1. crystalline CrTa gate electrode on HfO2: ML-DFT (r2SCAN) (remark: a learned potential made the glass; this method failed a lab check) effective work function 3.8 eV
2. InxGa1−xAs (x = 0.25)–MgS heterointerface on a (001) GaAs substrate: ML-HSE06 with spin–orbit coupling (remark: this method failed a lab check) electron barrier from the first layer into the second 0.8 eV
3. InNi4Cd2P3 (space group P6_3mc): ML-DFT (r2SCAN) formation energy -0.3 eV/atom
4. R3m MoS2(0001)/C2/c Y2SiO5(11-1) stack: ML-r2SCAN+rVV10 with HSE06 band edges valence offset (film less substrate) 1.4 eV
5. Al9Mg9Si3N19 (space group Pc): ML-DFT (r2SCAN) static dielectric constant 8
6. RbMgF4 (space group P4/mmm): ML-DFT (r2SCAN) bulk modulus 56 GPa
7. Ga4IrCa (space group Cmcm): ML-DFT (r2SCAN) formation energy -0.5 eV/atom
8. SrZrO3–CaHfxSn1−xO3 (x = 0.25) heterointerface on a (001) LaScO3 substrate: an ML model of a dielectric-dependent hybrid with spin–orbit coupling (remark: this method failed a lab check) electron barrier from the first layer into the second -0.7 eV